Surrogate-model predictions

CoAl(100) on BaMoO4(001) was studied in ML-estimated r²SCAN+rVV10 (remark: this method failed a lab check: work of separation), where its work of separation W_sep equals 1.76 J/m2. Within ML-estimated r²SCAN+rVV10, the CuPd(110)–ZrN(110) interface (remark: this method has passed no lab check, and failed one on pairs that react) is found to have a work of separation W_sep of 3.36 J/m2. Within ML-estimated r²SCAN+rVV10, Zr2Se(100) on Nb3Te(110) is found to have a work of separation W_sep of 2.6 J/m2. Within ML-estimated r²SCAN+rVV10, the Mg(0001)–Ta-ended tungsten carbide-structured TaN(10−12) interface (remark: this method has passed no lab check, and failed one on pairs that react) is found to have a work of separation W_sep of 2.43 J/m2. Within ML-estimated r²SCAN+rVV10, Tm(0001) on BaGeO3(001) (remark: this method failed a lab check: work of separation) is found to have a work of separation W_sep of 1.54 J/m2. Pm-3m ScPd3(100) on P-3m1 AgScSe2(10-12) was studied in ML-estimated r²SCAN+rVV10 (remark: this method failed a lab check: work of separation), where its work of separation W_sep equals 1.76 J/m2. LaSn3(110) on LaMg3(110) was studied in ML-estimated r²SCAN+rVV10, where its work of separation W_sep equals 1.78 J/m2. Within ML-estimated r²SCAN+rVV10, Hf2Ge(112) on Sc2C(01-11) is found to have a work of separation W_sep of 2.43 J/m2.